# Learned estimates of DFT results for materials that may not exist (not first-principles results)

ML-r²SCAN+rVV10 run on Fr2NaLuBr6 (Fm-3m) finished: electron effective mass = 0.82 m_e
ML-DFT (r2SCAN) run on tetragonal Sm(IO3)3 (P4bm) finished: electron effective mass = 1.69 m_e
ML-r²SCAN+rVV10 run on monoclinic Y3Ag4AlS8 (C2/m) finished: electron effective mass = 0.44 m_e
ML-DFT (r2SCAN) run on tetragonal Pu4P3BrF8 (P-421m) finished: electron effective mass = 14.1 m_e